A fitted model's guesses for known or invented materials (not calculations).

Rh₂Be₂Zn [I4/mmm, No. 139] by ML-r2SCAN -> G 94 GPa